Surrogate-model predictions

[ML-predicted HSE06] cubic Sc2O3 in Ia-3, Br occupying one O site paired with substitutional N on the O site at nearest-neighbour distance (remark: shallow levels aren't counted): transition level above valence band (0/-2) = 5.37 eV
[surrogate HSE06] zinc-blende InP, interstitial C atom and La substituting for In side by side: energy gain upon La_In(0) + C_i(+2) → La_In–C_i(+2) = 0.41 eV
[ML-HSE06] zircon-type ZrSiO4, complex of lanthanum on the zirconium site and an extra, interstitial manganese atom (remark: shallow levels aren't counted): distance of the +2/+1 level below the conduction band = 4.3 eV
[estimated r2SCAN] orthorhombic YF3, substitutional O on the F sublattice diffusing with a F vacancy [+2]: migration barrier = 0.57 eV